compound & symmetry & method & intrinsic resistivity at 300 K [μΩ-cm] \\
\hline
YCoSiN & #129 & ML-r2SCAN meta-GGA & 26.6 \\
V8C2N & C2/m & ML-r2SCAN meta-GGA & 48 \\
CaAl2 & #74 & ML-r2SCAN meta-GGA & 19.2 \\
Y4Zn15Ga2Au15 & #47 & ML-DFT (PBEsol) & 27.5 \\